Machine-learning estimates, not calculations

Task: estimate the ML-r²SCAN+rVV10 result for Co(0001) on MgB-terminated aluminium diboride-type MgB₂(101̄4) (remark: this method has passed no lab check, and failed one on pairs that react).
Answer: ideal work of separation 3.2 J/m^2

Task: estimate the ML-r²SCAN+rVV10 result for HfW₂(111) on LaCd(111).
Answer: ideal work of separation 3.8 J/m^2

Q: What does ML-r²SCAN+rVV10 give for body-centered cubic W(100) on RbTmO₂(101̄4) (remark: this method failed a lab check: work of separation)?
A: The ideal work of separation is 1.8 J/m^2.

Q: What does ML-r²SCAN+rVV10 give for Ca(001) on tugarinovite-type MoO₂(100) (remark: this method has passed no lab check, and failed one on pairs that react)?
A: The ideal work of separation is 2.4 J/m^2.

Task: estimate the ML-r²SCAN+rVV10 result for Pm-3m NbRh3(110) on Pnma YCrO3(100) (remark: this method failed a lab check: work of separation).
Answer: ideal work of separation 2.9 J/m^2

Task: estimate the ML-r²SCAN+rVV10 result for PdGe(011) on KErTe₂(112̄0) (remark: this method failed a lab check: work of separation).
Answer: ideal work of separation 0.9 J/m^2

Q: What does ML-r²SCAN+rVV10 give for InGaP₂(001) [zincblende (100)] on IrP₃(100)?
A: The ideal work of separation is 1.5 J/m^2.

Q: What does ML-r²SCAN+rVV10 give for Th(111) on Pd(111)?
A: The ideal work of separation is 4.8 J/m^2.

Q: What does ML-r²SCAN+rVV10 give for MoP(101̄1) on Rh₂O₃(010) (remark: this method failed a lab check: work of separation)?
A: The ideal work of separation is 3.3 J/m^2.

Task: estimate the ML-r²SCAN+rVV10 result for ScB₂(0001) on MgPdF₆(011̄2) (remark: this method failed a lab check: work of separation).
Answer: ideal work of separation 8.6 J/m^2

Q: What does ML-r²SCAN+rVV10 give for P213 PdGa(100) on Pmn21 AgCd2GaS4(100) (remark: this method failed a lab check: work of separation)?
A: The ideal work of separation is 1.2 J/m^2.

Q: What does ML-r²SCAN+rVV10 give for Y₅Ge₃(0001) on Na₂Te(111) (remark: this method failed a lab check: work of separation)?
A: The ideal work of separation is 1 J/m^2.

Task: estimate the ML-r²SCAN+rVV10 result for NbP(101) on Hf₃Al₃C₅(0001).
Answer: ideal work of separation 3 J/m^2

Q: What does ML-r²SCAN+rVV10 give for Rh(111) on YB₄(110)?
A: The ideal work of separation is 4.3 J/m^2.

Q: What does ML-r²SCAN+rVV10 give for KHgF₃(100) on CuPN₂(101)?
A: The ideal work of separation is 2 J/m^2.

Q: What does ML-r²SCAN+rVV10 give for NbSb₂(201̄) on Lu(0001)?
A: The ideal work of separation is 2.8 J/m^2.

Q: What does ML-r²SCAN+rVV10 give for CoGe₂(110) on Sb₂Se₃(100) (remark: this method failed a lab check: work of separation)?
A: The ideal work of separation is 1 J/m^2.

Q: What does ML-r²SCAN+rVV10 give for ZnGeO₃(0001) on BeS(110)?
A: The ideal work of separation is 0.5 J/m^2.

Q: What does ML-r²SCAN+rVV10 give for TaP(103) on In₂Si₂O₇(110) (remark: this method failed a lab check: work of separation)?
A: The ideal work of separation is 1.3 J/m^2.

Q: What does ML-r²SCAN+rVV10 give for In(001) on ScB₁₂(100)?
A: The ideal work of separation is 1.9 J/m^2.

Q: What does ML-r²SCAN+rVV10 give for YPt₂(110) on RhSi(110)?
A: The ideal work of separation is 3.3 J/m^2.

Q: What does ML-r²SCAN+rVV10 give for Fdd2 Y3Ge5(001) on Pc Ag2ZnSiO4(010) (remark: this method failed a lab check: work of separation)?
A: The ideal work of separation is 1.5 J/m^2.

Task: estimate the ML-r²SCAN+rVV10 result for R-3m PdCoO2(0001) on P4/nmm CuMnAs(100).
Answer: ideal work of separation 4.2 J/m^2

Task: estimate the ML-r²SCAN+rVV10 result for ScPO₄(100) on SiSe₂(100).
Answer: ideal work of separation 0.2 J/m^2

Task: estimate the ML-r²SCAN+rVV10 result for Ge₂Sb₂Te₅(0001) on SnS₂(0001).
Answer: ideal work of separation 0.2 J/m^2

Q: What does ML-r²SCAN+rVV10 give for Cu₂ZnGeS₄(110) on Cs₂GeF₆(110)?
A: The ideal work of separation is 0.2 J/m^2.

Task: estimate the ML-r²SCAN+rVV10 result for Pt(001) on YTaO4(−111) (M′-fergusonite structure) (remark: this method failed a lab check: a work of adhesion's change between two substrates).
Answer: ideal work of separation 1.1 J/m^2

Task: estimate the ML-r²SCAN+rVV10 result for ZrTe₃(001) on W₂B(001).
Answer: ideal work of separation 2.5 J/m^2

Task: estimate the ML-r²SCAN+rVV10 result for P-4m2 Ga2AsP(001) [zincblende (100)] on C2/m Al2O3(100).
Answer: ideal work of separation 0.5 J/m^2

Q: What does ML-r²SCAN+rVV10 give for Ti₂AlN(0001) on SiC(111)A [F4̄3m] (remark: this method failed a lab check: work of separation)?
A: The ideal work of separation is 5.2 J/m^2.

Q: What does ML-r²SCAN+rVV10 give for R-3m PtTe(0001) on Pmn21 AgCd2GaS4(100) (remark: this method failed a lab check: work of separation)?
A: The ideal work of separation is 0.4 J/m^2.

Task: estimate the ML-r²SCAN+rVV10 result for I4/mmm TiAl3(101) on Fm-3m LaN(100) (remark: this method failed a lab check: work of separation).
Answer: ideal work of separation 2 J/m^2